These calculated values have been blurred a little, so none is exact.

Approximate r²SCAN (VASP, relaxed) | C for Ge in plane 1 (site 2, with 4 Ge as neighbours) at a contact of amorphous Ni0.50Ge0.50 on Ge, sample 1 | change in electron Schottky barrier height | about 0.0 eV
Using approximate r²SCAN, we find that the formation energy of a vacancy for Zr migration by the vacancy mechanism in Pt (Fm-3m, fcc, on Pt's site, paired with a vacancy of Pt) is 0.3 eV.
When a MoTeSe/GaS heterobilayer (remark: this method failed a lab check: barrier for holes) is treated with approximate r²SCAN+rVV10 with HSE06 band edges, the VBO (bottom layer − the top layer) is about -0.90 eV.
With the approximate HSE functional, the energy of segregation to the interface from within In0.5Ga0.5As for Te incorporated on the As sublattice at the In0.5Al0.5As-on-In0.5Ga0.5As(001) interface (1.44×10¹⁴/cm²) works out to about 0.07 eV.
The short answer is that the approximate r²SCAN with HSE06 band edges electron Schottky barrier for Y5Si3 on top of Si(001), with segregated Sb (remark: this method failed its lab check) is about -0.25 eV.
Method: approximate HSE06+SOC; property: CBO (second layer − the first layer); structure: the InP0.9375As0.0625–In0.8125Al0.1875As0.25P0.75 heterointerface grown on InP(001); value: 0.2 eV.
The approximate HSE association energy (neutral defects, positive = bound) for an O atom occupying a N lattice site paired with a B vacancy defect in BN (F-43m, cubic) is 6.2 eV.
For the CBO (second layer − the first layer) of the ZnO–Zn0.875Cd0.125O heterointerface grown on Cd0.125Zn0.875O(0001), approximate HSE06+SOC yields about -0.3 eV.
The association energy (neutral defects, positive = bound) for a S atom occupying a N lattice site paired with an Al vacancy defect in AlN (remark: S_N–v_Al can rearrange into a lower defect; v_Al can rearrange into a lower defect), according to approximate HSE, is about 6.1 eV.
For an Ag atom occupying a Zn lattice site paired with a Cl atom occupying a S lattice site in zinc blende ZnS, the approximate r²SCAN minimum computed energy of the pair at 4.47 Å relative to the pair at its shortest separation (total charge 0) is 0.5 eV.
System: the interface of In0.25Ga0.75As grown on (001) GaAs; functional: approximate r²SCAN; CBO (In0.25Ga0.75As − GaAs): about -0.31 eV.
Approximate r²SCAN predicts the most negative segregation energy for Au alloyed with Zn (T = 450 K) to be about -0.04 eV.
Evaluating the VBO (bottom layer − the top layer) for a Cu2WS4/InSe heterobilayer (remark: this method failed a lab check: barrier for holes) with approximate r²SCAN+rVV10 with HSE06 band edges gives -0.1 eV.
